crystal & symmetry & case & theory & remark & formation energy at the VBM for charge state -1 [eV] \\
\hline
Mg3Te2Se & Cc & interstitial H, in the growth that favours it most & ML-r²SCAN+rVV10 with HSE06 band edges & further charges may be stable & 3.46 \\